Estimates, from a fitted model

# ML-estimated volume per atom V₀ [Å³]; ML-estimated Debye temperature θ_D [K]
Tb2MoS6: 21 278
KAsPtS2: 24 194
Cu4Sr3As4: 21 280
GdP4Rh6: 14.4 340
Tb3Pd3Sb4: 22 240
NiP2H16C14S4O2: 12.1 265
Mg0.9Ca0.1S (Fm-3m): 18.3 507
Eu0.97Ca0.03: 48 118